These calculated values have been blurred a little, so none is exact

[approximate HSE06] diamond-cubic Ge [Fd-3m], N on Ge's site next to interstitial H: binding energy (positive if they attract) (between neutral defects) = 2.47 eV
[approximate HSE06] HfO2 [Pca21], Mg on Hf's site next to N on O's site (remark: the host may rearrange around Mg_Hf–N_O(0)): binding energy (positive if they attract) (Mg_Hf(-2) + N_O(+2) → Mg_Hf–N_O(0)) = 1.82 eV
[approximate r²SCAN] zinc-blende AlAs, interstitial Be diffusion, 2+ charge state: migration barrier (in all three dimensions) = 0.77 eV
[approximate HSE06] 4H-SiC [P63mc], F on C's site next to a vacancy of Si (remark: v_Si can rearrange into a lower defect): binding energy (positive if they attract) (between neutral defects) = 5.65 eV